Estimates for ideal, clean interfaces

crystal & functional & work of separation [J/m²] \\
\hline
Bi12GeO20(100) (I23) with a CdP2(010) (Pna21) overlayer & ML-estimated r2SCAN+rVV10 & 0.81 \\